Machine-learning estimates, not calculations

Interstitially diffusing N in the -1 charge state in HfO2 (monoclinic) was studied in estimated r2SCAN, where its long-range migration barrier equals 1.85 eV.
Al on Si's site next to Be on C's site in 4H-SiC was studied in estimated HSE06 (remark: shallow levels aren't counted), where its CBM-referenced depth of ε(0/-1) equals 2.18 eV.
Within ML-predicted HSE06, Zn in place of one Ge atom beside substitutional Hf on the Ge sublattice in quartz-type GeO2 is found to have a complex binding energy, Hf_Ge(0) + Zn_Ge(0) → Hf_Ge–Zn_Ge(0) of 0.67 eV.
Within estimated HSE06, a complex of substitutional sodium on the silicon sublattice and interstitial fluorine in quartz (SiO2) [P3221] (remark: shallow levels aren't counted) is found to have a CBM-referenced depth of ε(0/-1) of 5.41 eV.
The 1NN complex of F occupying one O site with a single Lu atom replacing Cu in cuprite Cu2O was studied in surrogate HSE06, where its charge-neutral pair binding energy equals 1.73 eV.
Ca occupying one In site immediately neighbouring S at a site normally held by O in bixbyite In2O3 [Ia-3] was studied in ML-predicted HSE06 (remark: shallow levels aren't counted), where its thermodynamic charge transition level (+1/-1) from the valence band equals 2.1 eV.
Within ML-HSE06, a complex of P in place of one B atom and an Y atom occupying a B site in cubic BAs [F-43m] is found to have a reaction energy gain for P_B(+2) + Y_B(0) → P_B–Y_B(+2) of 0.1 eV.
Within estimated HSE06, the Ba-on-Si substitution immediately neighbouring Ge occupying one Si site in β-Si3N4 (remark: shallow levels aren't counted) is found to have an energy of the +1/0 transition below the conduction band bottom of 5.1 eV.